According to ML-r2SCAN shifted to the HSE06 gap, In2Ga5Rh3O15 [Ama2] has an α$_{direct}$ at λ = 589 nm of 0 per μm.